Machine-learning estimates, not calculations

The Sb_Zn-Cr_i complex in zinc-blende ZnSe was studied in surrogate HSE06 (remark: shallow levels aren't counted), where its distance of the +2/+1 level below the conduction band equals 1.36 eV.
The P_O-Sr_Zr pair in monoclinic ZrO2 was studied in estimated HSE06 (remark: shallow levels aren't counted), where its transition level below conduction band (+5/+3) equals 3.63 eV.
Fe on Al's site next to a vacancy of N in wurtzite AlN (P63mc) was studied in ML-HSE06 (remark: shallow levels aren't counted), where its transition level below conduction band (+3/+2) equals 5.21 eV.
The C_O-N_O pair in argutite (GeO2) was studied in ML-predicted HSE06 (remark: shallow levels aren't counted), where its E_C − ε(+1/0) equals 1.05 eV.
Within ML-HSE06, the nearest-neighbour pair of H at an interstitial site and Zr at a site normally held by Hf in monoclinic HfO2 (remark: shallow levels aren't counted) is found to have a ε(+1/-1) measured down from the conduction band edge of 1.69 eV.
I in place of one O atom paired with a missing Si atom in α-quartz SiO2 (P3221) was studied in surrogate HSE06 (remark: shallow levels aren't counted), where its depth of the +2/+1 level below the CBM equals 5.99 eV.
A complex of Mo on the Al sublattice and the Be_Al substitutional defect at nearest-neighbour separation in α-Al2O3 (R-3c) was studied in estimated HSE06 (remark: shallow levels aren't counted), where its charge transition level (0/-1) below the conduction band minimum equals 3.22 eV.
Within ML-predicted HSE06, one Nb atom in place of a host Zn atom as a nearest neighbour of Li at a site normally held by Zn in wurtzite ZnO (remark: shallow levels aren't counted) is found to have a +2/+1 thermodynamic level below the CBM of 0.55 eV.